# Output of a DFT surrogate for known or invented materials (not first-principles results)

Al0.8Dy0.2O1.5 gate dielectric on InP; ML-r2SCAN with hybrid band edges (remark: a learned potential made the glass; this method failed a lab check; 4f levels left out); electron injection barrier: 2.81 eV
Ti0.7Sc0.3O1.85 gate dielectric on InAs; ML-r2SCAN with hybrid band edges (remark: a learned potential made the glass; this method failed a lab check); electron injection barrier: 2.19 eV
Dy0.9Si0.1O1.13N0.28 gate dielectric on GaN; ML-r2SCAN with hybrid band edges (remark: a learned potential made the glass; this method failed a lab check; 4f levels left out); electron injection barrier: 1.33 eV
amorphous N2O5 on SiGe; ML-r2SCAN with hybrid band edges (remark: a learned potential made the glass; this method failed a lab check); electron injection barrier: 2.17 eV
Mg0.5Lu0.5O0.76N0.33 gate dielectric on Si; ML-r2SCAN with hybrid band edges (remark: a learned potential made the glass; this method failed a lab check); electron injection barrier: 1.03 eV
Si0.1Ge0.9O2 gate dielectric on Ge; ML-r2SCAN with hybrid band edges, after melting in r2SCAN (remark: this method failed a lab check); electron injection barrier: 1.67 eV
amorphous Al0.8Ga0.2O1.5 on InAlAs2; ML-r2SCAN with hybrid band edges (remark: a learned potential made the glass; this method failed a lab check); electron injection barrier: 1.22 eV
Ge0.9Sc0.1O1.95 gate dielectric on Si; ML-r2SCAN with hybrid band edges (remark: a learned potential made the glass; this method failed a lab check); electron injection barrier: 0.65 eV
La0.8Ti0.2O1.16N0.29 gate dielectric on GaN; ML-r2SCAN with hybrid band edges (remark: a learned potential made the glass; this method failed a lab check); electron injection barrier: 1.28 eV
amorphous Ba0.8Ga0.2O0.8N0.2 on monolayer MoS2; ML-r2SCAN with hybrid band edges (remark: a learned potential made the glass; this method failed a lab check); electron injection barrier: 1.88 eV
amorphous Hf0.6Si0.4O1.22N0.52 on 4H-SiC; ML-r2SCAN with hybrid band edges (remark: a learned potential made the glass; this method failed a lab check); electron injection barrier: 0.95 eV
amorphous Hf0.8Ga0.2O1.9 on monolayer WS2; ML-r2SCAN with hybrid band edges (remark: a learned potential made the glass; this method failed a lab check); electron injection barrier: 1.65 eV